Estimates, from a fitted model

# ML-estimated bandgap [electronvolts]; ML-estimated indentation hardness [GPa]; ML-estimated high-frequency dielectric constant; ML-estimated bulk modulus B [GPa]; ML-estimated thermal conductivity λ [W m⁻¹ K⁻¹]
K$_{2}$TiAg$_{2}$S$_{4}$: 2.29 1.85 4.84 27.5 0.83
Cs3TeAsI4: 1.77 0.58 4.38 10.3 0.332
Mn3Ge(SbSe4)2: 1.13 1.62 10.5 35.2 1.11
Ta$_{2}$MnCu$_{0.1}$Zn$_{1.9}$O$_{8}$: 2.98 7.6 4.26 152 2.14
cubic Rb$_{2}$SeBr$_{6}$ (Fm$\bar{3}$m, #225): 2.04 0.80 4.71 16.1 0.57
RbGdMnSe3: 2.14 1.42 5.3 29.5 1.05
Be$_{0.4}$Zn$_{0.6}$Ta$_{2}$O$_{6}$: 4.27 10.6 4.64 207 2.74
Tl0.3In0.8Sn0.7Se2: 1.18 1.00 11.7 33.8 0.54
CaZn$_{2}$WS$_{6}$: 2.36 3.26 5.5 38.6 1.26
Ho2BeSe4: 2.10 3.24 6.2 63 1.74
Ca2Ta2GeN6: 2.50 13.0 6.4 137 3.82
Al$_{2}$Ag$_{2}$C$_{3}$S: 1.98 4.98 6.6 82 3.75
GeCl: 2.80 0.72 5.0 11.7 1.42
LiNiN$_{2}$: 0.87 5.1 8.8 108 24.7
Sb0.52Bi0.48SI: 1.69 0.75 9.8 22.6 0.68
CuGa$_{0.34}$Al$_{0.66}$O$_{2}$: 2.99 8.6 4.83 191 5.4
BiI0.8Br0.2: 0.20 0.55 10.0 19.3 0.54
rhombohedral Li$_{0.85}$Rb$_{0.15}$NbO$_{3}$ (R3c, #161): 3.76 6.3 4.96 119 3.34
orthorhombic TlLiGeSe$_{3}$ (Cmcm, #63): 1.74 1.33 7.2 23.7 0.53
Ga$_{2}$FeS$_{3.3}$Se$_{0.7}$: 1.75 3.47 6.4 47.3 3.05
rhombohedral antimony monophosphide (R3m, #160): 1.12 2.12 28.3 45.4 9.7
tetragonal InGeAgSe$_{4}$ (I$\bar{4}$, #82): 1.70 2.19 7.3 33.5 0.78
RbInSe3O8: 4.49 2.12 3.24 26.6 1.53
LiTbTe$_{2}$: 1.68 1.55 7.3 33.6 1.37